Surrogate-model predictions

Q: What does ML-predicted DFT-HSE06 give for Mo on Hf's site next to P on Hf's site in monoclinic HfO2 [P21/c]?
A: The binding energy Eb for (Mo_Hf–P_Hf)[+3] formed from Mo_Hf[+2] + P_Hf[+1] (isolated defects minus complex) is 0.31 eV.